Surrogate-model predictions

Calculations on interstitial F next to interstitial O in Hf0.5Zr0.5O2 in hafnia's polar orthorhombic form, with Hf and Zr in alternate (001) planes with ML-HSE06 (remark: shallow levels aren't counted) yield a -1/-3 level relative to the VBM of 2.28 eV. With surrogate HSE06, we obtain for Ga on Be's site next to N on O's site in wurtzite BeO (remark: shallow levels aren't counted) a +1/0 level, VBM-referenced of 1.43 eV. With estimated HSE06, we obtain for a Ni_i interstitial beside aluminum replacing a gallium atom in monoclinic Ga2O3 (remark: shallow levels aren't counted) a ε(+2/+1) referenced to the valence band edge of 2.5 eV. With ML-estimated HSE06, we obtain for the N_Si-P_C pair in 4H-SiC (space group P63mc) (remark: shallow levels aren't counted) a transition level above valence band (+2/+1) of 1.14 eV. With surrogate HSE06, we obtain for one Sn atom in place of a host Y atom next to Ti on the Y sublattice in cubic Y2O3 (space group Ia-3) (remark: shallow levels aren't counted) a (+1/0) level measured from the valence band maximum of 3.77 eV. Calculations on the nearest-neighbour pair of one Si atom in place of a host Hf atom and Mn substituting for Hf in monoclinic HfO2 with ML-estimated HSE06 (remark: shallow levels aren't counted) yield a +2/+1 thermodynamic level (from VBM) of 0.62 eV. With estimated HSE06, we obtain for a nearest-neighbor pair of a Mn interstitial and Si replacing an As atom in zinc-blende GaAs (remark: shallow levels aren't counted) a transition level above valence band (+1/0) of 0.69 eV. Calculations on the Ag_Mg-Al_Mg pair in periclase (MgO) with ML-estimated HSE06 (remark: shallow levels aren't counted) yield a (+2/+1) level measured from the valence band maximum of 0.37 eV. Calculations on a pair made of C at the Si position and vanadium at an interstitial site in α-quartz SiO2 with surrogate HSE06 hybrid DFT (remark: shallow levels aren't counted) yield a transition level ε(+/0) measured from the VBM of 5.01 eV. Calculations on F on the O sublattice and one Cr atom in an interstitial position side by side in bixbyite In2O3 (space group Ia-3) with surrogate HSE06 (remark: shallow levels aren't counted) yield an energy of the +3/+2 transition above the valence band top of 1.78 eV. With ML-predicted HSE06, we obtain for As on O's site next to C on N's site in Si2N2O (space group Cmc21) (remark: shallow levels aren't counted) a transition level for +1/0 relative to the VBM of 1.53 eV. With ML-HSE06, we obtain for a K atom occupying a Sc site next to Mg substituting for Sc in bixbyite Sc2O3 (remark: shallow levels aren't counted) a transition level above valence band (-2/-3) of 2.01 eV. With ML-predicted HSE06, we obtain for the first-neighbour pair formed by Na at a site normally held by Zr and N substituting for O in monoclinic ZrO2 (space group P21/c) (remark: shallow levels aren't counted) an energy of the +3/+2 transition above the valence band top of 1.09 eV. With ML-HSE06, we obtain for a vacancy of O next to interstitial In in crystalline InGaZnO4, with Ga and Zn ordered in rows (remark: shallow levels aren't counted) a E(+5/+3) − E_VBM of 1.1 eV. Calculations on the nearest-neighbour pair of Cu at a site normally held by Ga and a single B atom replacing Ga in wurtzite GaN with ML-HSE06 (remark: shallow levels aren't counted) yield a transition level above valence band (0/-1) of 0.76 eV. Calculations on a complex of C at an O site and Mg replacing a Sr atom in tetragonal SrTiO3 with ML-estimated HSE06 (remark: shallow levels aren't counted) yield an energy of the 0/-2 transition above the valence band top of 2.8 eV. With ML-estimated HSE06, we obtain for Na on La's site next to interstitial Mn in rhombohedral LaAlO3 (space group R-3c) (remark: shallow levels aren't counted) a transition level above valence band (+2/+1) of 1.55 eV. With estimated HSE06, we obtain for the P-on-Al substitution paired with interstitial N at nearest-neighbour distance in wurtzite AlN (remark: shallow levels aren't counted) a (+1/-1) level measured from the valence band maximum of 3.73 eV. With ML-HSE06, we obtain for Be on Al's site next to a vacancy of Al in α-Al2O3 (remark: shallow levels aren't counted) a E(0/-1) − E_VBM of 1.48 eV. With ML-predicted HSE06, we obtain for the first-neighbour pair formed by substitutional Na on the Ti site and the Zr_Ti substitutional defect in anatase (TiO2) (remark: shallow levels aren't counted) a 0/-1 charge-state transition energy above the VBM of 1.15 eV. With ML-HSE06, we obtain for the first-neighbour pair formed by the V_Hf defect and the Zr-on-Si substitution in hafnon (HfSiO4) (remark: shallow levels aren't counted) a -2/-4 ionization level above the VBM of 2.4 eV. Calculations on a complex of gold substituting for silicon and an O_Si substitution in silicon with ML-predicted HSE06 (remark: shallow levels aren't counted) yield a ε(0/-1) above the valence band maximum of 0.79 eV. With ML-predicted HSE06, we obtain for Ga on P's site next to Si on In's site in zinc-blende InP (remark: shallow levels aren't counted) a thermodynamic +2/+1 level above the valence band of 0.16 eV. Calculations on the Cd_B-Li_B pair in cubic BN with ML-HSE06 (remark: shallow levels aren't counted) yield a +1/0 charge-state transition energy above the VBM of 0.38 eV.